Machine-learning estimates, not calculations

crystal  symmetry  system  method  result
4H-SiC  P63mc  Cl on C's site next to Sc on Si's site  estimated HSE06  binding energy (positive if they attract) (between neutral defects) 3.44 eV
wurtzite AlN  P63mc  Sn on Al's site next to Zr on Al's site  surrogate HSE06  binding energy (positive if they attract) (between neutral defects) 1.44 eV
silicon (Si)  -  silver–selenium complex (Ag_Si–Se_Si)  ML-estimated HSE06  binding energy (positive if they attract) (Ag_Si(-1) + Se_Si(+1) → Ag_Si–Se_Si(0)) 2.13 eV
ferroelectric orthorhombic hafnium oxide  -  beryllium–zirconium complex (Be_Hf–Zr_Hf)  ML-HSE06  binding energy (positive if they attract) (Be_Hf(+1) + Zr_Hf(0) → Be_Hf–Zr_Hf(+1)) 0.18 eV
wurtzite GaN  P63mc  Hf on Ga's site next to Na on Ga's site  ML-predicted HSE06  binding energy (positive if they attract) (Hf_Ga(+1) + Na_Ga(-2) → Hf_Ga–Na_Ga(-1)) 1.09 eV
corundum (alumina)  -  phosphorus–vacancy complex (P_O–V_O)  ML-estimated HSE06  binding energy (positive if they attract) (P_O(+3) + v_O(+2) → P_O–v_O(+5)) -1.04 eV